crystal  space group  method  result
Ca2NiO16Si3Zr3  No. 36  ML-r²SCAN  minimum lattice contribution to the thermal conductivity 1.64 W m-1 K-1
BiC3Fe4InTa5  No. 127  ML-r²SCAN  DOS at the Fermi level 0.390 per eV per atom